crystal, space group, method, room-temperature resistivity [μΩ-cm]
YIn, Pm3̄m, ML-r²SCAN, 28.7
CaNiH, P4₂/mmc, ML-r²SCAN, 7.9
W₂RhPt₃, Cm, ML-r²SCAN, 32.6
TbRhAl, Pmm2, ML-r²SCAN, 50
LiPd2In, P4/mmm, ML-r²SCAN, 6.1
Cr2MnAuN, I4/mcm, ML-PBEsol+SOC, 49
Sc₃Mg₂Pd, Cmmm, ML-r²SCAN, 47
V₂GaSn, P4/nmm, ML-r²SCAN, 51